Formula  Symmetry  System  Theory  Remark  Result
a-Ge17S28Te55  -  -  ML-r²SCAN+rVV10  a learned potential made the glass  Young modulus 18.3 GPa
1L-SnSe in contact with titanium disulfide  -  -  ML-r²SCAN+rVV10  -  unrelaxed W_sep 0.41 J/m^2
Cs2KTaTe4  Pbca  -  ML-r²SCAN+rVV10  -  average electron effective mass 1.70 mₑ
C14H24LiP  P-1  C_i defect, at the defect's most favorable μ limit  ML-r²SCAN with HSE06 band edges  further charges may be stable  defect formation energy E^f for a mid-gap Fermi level 3.05 eV
SrThGe3Au6  I4  -  ML-r2SCAN  -  formation energy -0.49 eV/atom
Sr16Hf9Ta7O41N7  P1  -  ML-HSE06  -  predicted bandgap energy 3.42 eV
CsLiZnGeAs2P2  Pm  -  ML-HSEsol  -  high-frequency dielectric constant ε∞ 7.78
Ti2Te  P4/nmm  -  ML-r2SCAN  -  intrinsic resistivity at 300 K 87 μΩ cm